These calculated values have been blurred a little, so none is exact

{"compound": "HfO2", "space_group": "P21/c", "system": "Ru migration by the interstitial mechanism, monoclinic, charge +1, unpaired electrons: 1", "method": "approximate r²SCAN", "migration energy in the (1 0 0) plane [eV]": 2.84}